Approximate values from a learned model for real and hypothetical materials.

With ML-DFT (r2SCAN), we obtain for K$_{2}$H (P$\bar{3}$m1) a room-temperature resistivity of 10.1 μΩ·cm.
With ML-DFT (r2SCAN), we obtain for NbAl$_{12}$ (Im$\bar{3}$) a room-temperature resistivity of 21.4 μΩ·cm.
Calculations on Sc$_{2}$TiPt$_{3}$ (P4/mmm) with ML-DFT (PBEsol) yield a room-temperature resistivity of 24.9 μΩ·cm.
With ML-PBEsol + SOC, we obtain for MgNb$_{2}$Sn$_{7}$Pd$_{26}$ (I$\bar{4}$m2) a room-temperature resistivity of 37.3 μΩ·cm.
Calculations on La$_{3}$P$_{2}$F (P$\bar{3}$m1) with ML-PBEsol + SOC yield a room-temperature resistivity of 31.1 μΩ·cm.
With ML-PBEsol + SOC, we obtain for SbSe (Fm-3m) a room-temperature resistivity of 20.5 μΩ·cm.
With ML-DFT (PBEsol), we obtain for Y$_{4}$Mg$_{6}$N$_{5}$ (P4/mmm) a room-temperature resistivity of 15.0 μΩ·cm.
With ML-DFT (PBEsol), we obtain for U2N2Te (I4/mmm) a room-temperature resistivity of 88 μΩ·cm.
With ML-DFT (PBEsol), we obtain for Ti$_{7}$CO$_{4}$ (I4$_{1}$/acd) a room-temperature resistivity of 76 μΩ·cm.
Calculations on RbZr$_{6}$NO$_{5}$ (C2/m) with ML-DFT (r2SCAN) yield a room-temperature resistivity of 78 μΩ·cm.
Calculations on Ti$_{8}$ZrN$_{6}$ (R$\bar{3}$) with ML-DFT (r2SCAN) yield a room-temperature resistivity of 44.2 μΩ·cm.
Calculations on In$_{7}$Sb (Fm$\bar{3}$m) with ML-DFT (PBEsol) yield a room-temperature resistivity of 19.4 μΩ·cm.
Calculations on GdPdSi (Pmmn) with ML-DFT (r2SCAN) yield a room-temperature resistivity of 61 μΩ·cm.
Calculations on TiMn$_{2}$FeMo$_{2}$ (Immm) with ML-DFT (r2SCAN) yield a room-temperature resistivity of 55 μΩ·cm.
With ML-DFT (r2SCAN), we obtain for Mg$_{4}$AgIn$_{5}$ (P4/mmm) a room-temperature resistivity of 8.9 μΩ·cm.
Calculations on Sc$_{2}$Rh$_{5}$SnB$_{2}$ (P1) with ML-DFT (r2SCAN) yield a room-temperature resistivity of 42.9 μΩ·cm.
Calculations on MoNi$_{6}$Sb (Pmm2) with ML-DFT (r2SCAN) yield a room-temperature resistivity of 38.2 μΩ·cm.
With ML-DFT (r2SCAN), we obtain for HfZnSi$_{2}$ (P4/nmm) a room-temperature resistivity of 19.8 μΩ·cm.
Calculations on NaCa$_{11}$InNi$_{2}$Sb$_{9}$ (P4/nmm) with ML-DFT (r2SCAN) yield a room-temperature resistivity of 66 μΩ·cm.
Calculations on Y$_{3}$HfN$_{4}$ (R$\bar{3}$m) with ML-DFT (r2SCAN) yield a room-temperature resistivity of 18.7 μΩ·cm.
With ML-DFT (r2SCAN), we obtain for Li$_{2}$ZnPb (F$\bar{4}$3m) a room-temperature resistivity of 32.8 μΩ·cm.
With ML-DFT (r2SCAN), we obtain for PrYbS3 (Cmcm) a room-temperature resistivity of 82 μΩ·cm.
With ML-DFT (r2SCAN), we obtain for V2ScAs3 (P-62m) a room-temperature resistivity of 71 μΩ·cm.
With ML-DFT (r2SCAN), we obtain for MgV4GaC2 (P-6m2) a room-temperature resistivity of 32.3 μΩ·cm.